Estimates, from a fitted model

For each compound: ML-estimated elastic stiffness constant C13 [GPa]; ML-estimated Debye θ [K]; ML-estimated volume per atom [Å³/atom]
intermetallic Cu₄YAl₈, 58, 484, 15.41
intermetallic YTb₃ (#194), 24, 178, 32.1
CeV₂Zn₅Si₃N₁₂, 110, 559, 11.40